{"formula": "amorphous S56Ge44 oxide", "xc": "ML-r2SCAN+rVV10", "remark": "a learned potential made the glass", "mass per unit volume [g cm⁻³]": 3.3}